Estimates from a network trained on simulations (not calculations)

[ML-r2SCAN] Y3In5Ag2Sb2 in P4/mbm: bulk modulus B_0 = 66 GPa
[ML-r2SCAN] ordered Li8PoAs0.5P1.5 in P-1: bulk modulus B_0 = 33.0 GPa